Machine-learning estimates, not calculations

{"formula": "CdTe", "case": "0 state of Ta(i), zinc-blende", "xc": "ML-estimated r2SCAN", "migration barrier [eV]": 1}
{"formula": "HfSiO4", "sg": "I41/amd", "case": "Ag interstitial carrying total charge +2, zircon-type", "xc": "ML-predicted r2SCAN", "kinetic barrier to long-range diffusion [eV]": 0.28}